ML estimates for known or invented materials (not first-principles results):

the BaSiO<sub>3</sub> (001)/MgSe (100) heterojunction was studied in ML-r²SCAN+rVV10 with HSE06 band edges, where its valence band lineup (film measured from the substrate) equals -3.01 eV. Within ML-HSE, Ti(SeO<sub>3</sub>)<sub>2</sub> in R3, #146 is found to have an optical dielectric constant of 3.96. Within ML-r²SCAN, LaRh<sub>3</sub>/3C-SiC (100) is found to have a specific interfacial energy of 0.90 J/m2. Within ML-r²SCAN+rVV10 with HSE06 band edges, Mg (10-10)/1L-WSSe (S side down) (remark: this method failed a lab check) is found to have an n-type SBH of 0.30 eV. Mg on Sc's site in Sc4C3 in I-43d (in the growth that favours it most) was studied in ML-r²SCAN with HSE06 band edges (remark: further charges may be stable), where its formation energy ΔE<sub>f</sub> with the Fermi level at the center of the bandgap equals 0.54 eV. Within ML-r²SCAN, W<sub>2</sub>Os<sub>7</sub>Sn in P-6m2, #187 is found to have a modulus of elasticity in shear of 175 GPa. Within ML-HSE06+SOC, CdS/InAs0.875P0.125 on InP(110) (remark: this method failed a lab check) is found to have a valence band lineup (first layer measured from the second layer) of -1.50 eV. Within ML-r²SCAN, Mg<sub>2</sub>Al<sub>2</sub>CoAg<sub>4</sub>Ir in P3m1, #156 is found to have a formation energy of -0.20 eV atom⁻¹. the Ti<sub>3</sub>Te<sub>2</sub>Se<sub>2</sub> (100) surface in P4/mbm, #127 was studied in ML-r²SCAN+rVV10, where its specific surface energy equals 0.63 J/m2. A neutral Bi vacancy in PbY4AgSiBi in Fmmm (Bi-rich) was studied in ML-GGA-PBEsol, where its formation energy equals 3.41 eV. PtTe/1L-SnS<sub>2</sub> was studied in ML-r²SCAN+rVV10, where its unrelaxed work of separation W<sub>sep</sub> equals 0.26 J/m2. Within ML-r²SCAN+rVV10 with HSE06 band edges, the Cu<sub>2</sub>ZnGeTe<sub>4</sub> (100)/cubic GeTe (100) heterojunction is found to have a valence band lineup (film measured from the substrate) of -0.38 eV. Within ML-r²SCAN and PBEsol+U, Y<sub>2</sub>PoO<sub>5</sub> in I4/m, #87 is found to have an optical dielectric constant of 5.46. Within ML-r²SCAN+U and HSE06, Sr9Ta3FeCo2O21 in I4mm is found to have an optical dielectric constant of 4.36. Within ML-r²SCAN, ZnGaON in Pca2<sub>1</sub>, #29 (at 300 K) is found to have a κ<sub>lat</sub> without phonon-isotope scattering of 45 W/m·K. Within ML-HSE, amorphous Si64Y36 oxynitride with 23% N (remark: a learned potential made the glass) is found to have an estimated E<sub>g</sub> (with band tails) of 4.67 eV. Within ML-r²SCAN+rVV10 with HSE06 band edges, K vacancy in K2AgSbS4 in Pnn2 (remark: further charges may be stable) is found to have a (0/-) level relative to the valence band maximum of 0.31 eV. Within ML-HSE, Li<sub>2</sub>CdSnS<sub>4</sub> in I-4, #82 is found to have an estimated electronic band gap of 3.20 eV. Within ML-r²SCAN+rVV10 with HSE06 band edges, TiAl (001) on BaMg<sub>2</sub>Bi<sub>2</sub> (0001) (remark: this method failed a lab check) is found to have an n-type SBH of 0.06 eV. HgBr<sub>2</sub> in Fm-3m, #225 was studied in ML-r²SCAN, where its ε(0) equals 14.1. Within ML-r²SCAN+D3, glassy S<sub>88</sub>Sb<sub>8</sub>Si<sub>4</sub> (remark: a learned potential made the glass) is found to have a per-atom formation energy of -0.05 eV atom⁻¹. Within ML-HSE, Y<sub>7</sub>VPd<sub>2</sub>Rh<sub>2</sub> in I4, #79 is found to have an estimated electronic band gap of 0.00 eV. the junction between PbTiO<sub>3</sub> and PbTi<sub>0.5</sub>Hf<sub>0.5</sub>O<sub>3</sub> on a (001) NdGaO<sub>3</sub> substrate was studied in an ML model of a dielectric-dependent hybrid+SOC (remark: this method failed a lab check), where its valence band lineup (first layer measured from the second layer) equals 0.11 eV. Within ML-r²SCAN, the AgInS<sub>2</sub> (102) surface in Pnma, #62 is found to have an ionisation energy of 5.90 eV. Within an ML model of a calculation of effective masses (r²SCAN on HSE06's structure, without spin-orbit coupling), SrCaHfO<sub>4</sub> in Pnma, #62 is found to have an avg. m<sub>h</sub>* of 2.54 m0. Within ML-r²SCAN, Pr<sub>2</sub>PO<sub>5</sub>F in P2<sub>1</sub>/c, #14 is found to have an electron band mass of 2.29 m0. Within ML-r²SCAN+U, ZnMnTeO<sub>6</sub> in Pc, #7 is found to have a modulus of elasticity in shear of 87 GPa. A dilute Ca solute in Cr in Im-3m was studied in ML-r²SCAN, where its heat of solution ΔH<sub>sol</sub> from the pure element equals 3.74 eV. Within ML-r²SCAN+rVV10, Na<sub>2</sub>Ag<sub>2</sub>GeBr<sub>6</sub> in C2/m, #12 is found to have a valence-band hole effective mass of 1.13 m0. the junction between GaSb<sub>0.1875</sub>As<sub>0.8125</sub> and Ga<sub>0.6875</sub>In<sub>0.3125</sub>P on a (001) GaAs substrate was studied in ML-HSE06+SOC (remark: this method failed a lab check), where its valence band lineup (first layer measured from the second layer) equals 0.70 eV. IrSnAs in Pmn2<sub>1</sub>, #31 was studied in ML-r²SCAN, where its formation energy equals -0.34 eV atom⁻¹. Within ML-r²SCAN+rVV10, the AlGeTe<sub>3</sub> homobilayer (remark: this method failed a lab check) is found to have a work of adhesion (W<sub>ad</sub>) of 0.249 J/m2.